Output of a DFT surrogate for real and hypothetical materials:

| Crystal | Theory | Remark | Valence offset (film less substrate) [eV] |
|---|---|---|---|
| Si2N2O(100) on TlI(001) | ML-r2SCAN+rVV10 with HSE06 band edges | - | -1.98 |
| Fm-3m HfO2(111) on R-3m RbErS2(10-11) | ML-r2SCAN+rVV10 with HSE06 band edges | 4f levels left out | -1.89 |